The following values are all machine-learning estimates of the named functional's results, rather than calculations or measurements. Some random noise has been added.

Modelling the F_i defect located at the Si(001)/Cr3Ga boundary (remark: an idealized interface) with ML-estimated r2SCAN, one finds that the interfacial segregation energy (energy at the preferred interface site, taking the semiconductor interior as zero) is -1.8 eV.
Method: ML-estimated r2SCAN; property: interface segregation energy; structure: the Al_Si substitutional defect at the interface between CoSi2 and Si(110) (remark: an idealized interface); value: -1.41 eV.
Method: ML-estimated r2SCAN; property: interface segregation energy (lowest-energy interface site minus semiconductor bulk site); structure: B occupying one Ge site in the interfacial region of VNi3/Ge(110) (remark: an idealized interface); value: about -0.34 eV.
Note that the ML-estimated r2SCAN segregation energy (dopant energy at the best interface site minus that inside the semiconductor) for an interface between ScB2 (relaxed from COD 1510831) and Si(001) containing an interstitial Mn atom (remark: an idealized interface) is -2.2 eV.
Our ML-estimated r2SCAN+rVV10 estimate of the relaxed separation work (lower of the values for leaving the impurity on the film or on the substrate) for the Ir(111)/rutile-type OsO2(110) boundary decorated with S at a coverage of 0.60 ML (remark: this method has passed no lab check, and failed one on pairs that react) is about 1.47 J/m2.
Result for the first-neighbour pair formed by an interstitial N atom and the Ni_Ge substitutional defect in SiGe, ML-estimated HSE06 level, pair stabilization energy (energy saved by combining two neutral defects into a neutral complex): 1.1 eV.
The value we adopt for the ML-estimated r2SCAN+rVV10 work of separation after relaxation of Pd(001) in contact with Si3N4(0001) (β-silicon nitride structure) across an interface containing 12.0 atoms of C per square nanometre (remark: this method failed its lab check) is 2.09 J/m2.
For a system consisting of the Ir(001)/YVO4(100) (zircon structure) junction incorporating Cl at a coverage of 0.75 ML (remark: not checked against measurements), the ML-estimated r2SCAN separation energy per unit area (after relaxation, impurity kept on the side that minimizes the energy) is 0.07 J/m2.
Method: ML-estimated r2SCAN; property: best-site segregation energy (interface minus semiconductor interior); structure: an interface between WSi2 and Ge(001) containing an interstitial Mn atom (remark: an idealized interface); value: -2.63 eV.
With exchange and correlation described by ML-estimated r2SCAN, the minimum segregation energy (interface minus semiconductor interior, at the most favourable site) for an interface between Au (fcc) and Ge(001) containing an interstitial F atom (remark: an idealized interface) is 0.1 eV.
